ML-r2SCAN meta-GGA gives La2Yb4Ag2As4O3 (P-62m) a Young's modulus (Y) of 114 GPa.
ML-r2SCAN+U predicts that Ca6Nd2Ni3B4O18 (C2/m) has a B/G ratio of 2.1.
ML-HSE06 hybrid DFT gives KTl2MoF6 (potassium thallium molybdenum fluoride) (Fm-3m) a birefringence δ of 0.00.
ML-r2SCAN meta-GGA predicts that Ca4N2Se (Cmcm) has an estimated bandgap volume deformation potential α_V of -0.8 eV.